These calculated values have been blurred a little, so none is exact.

For the metastable transition level below conduction band (+4/+3) of the vacancy–Si complex (V_O–Si_Zn) in zinc oxide (remark: Si_Zn–v_O(+4) may not be converged), approximate HSE06 yields about 1.1 eV.
Next is C at the O position (C_O) in A-type lanthanum oxide (remark: the host may rearrange around C_O(+2)), where approximate HSE06 puts the transition level below conduction band (+2/0) at 2.09 eV.
With approximate r2SCAN, the lowest energy found relative to the nearest pair (charge +3, 3.23 Å apart) for the Si–F complex (Si_Zn–F_O) in zinc oxide is -0.5 eV.
Going by approximate HSE06, the transition level below conduction band (-2/-4) for the H–vacancy complex (Hᵢ–V_Al) in rhombohedral lanthanum aluminate (R3̄c, no. 167) (remark: at or just beyond a band edge in HSE06) should be 0.22 eV.
Question: For the As–vacancy pair moving on the Si sublattice in C54 titanium disilicide, what is the top of the highest hop in which the guest moves in approximate r2SCAN? Answer: about 0.79 eV.
The approximate r2SCAN (Ansatz, unrelaxed) result for the segregation energy from the bulk of the Ga_Si defect with 1 Ti and 4 Si in its coordination shell at site 1 in plane 2 of the Si/a-Ti₀.₅₀Si₀.₅₀ junction (wide sample 1) is -1.2 eV.
